Neural-network predictions (not calculations):

| Crystal | Symmetry | Functional | Result |
|---|---|---|---|
| LiGdGeO4 | Pnma | ML-r²SCAN | negative ratio of transverse to axial strain 0.290 |
| SrHf4S8 | R-3m | ML-r2SCAN+rVV10 | imaginary permittivity ε″ at 633 nm 0.1 |
| NaLaSe2 | R-3m | ML-r2SCAN+rVV10 | highest lattice vibrational frequency 215 cm⁻¹ |
| MgZnGeO4 | Imma | ML-r2SCAN shifted to the HSE06 gap | direct optical absorption onset E_onset at 1 μm⁻¹ 4.51 eV |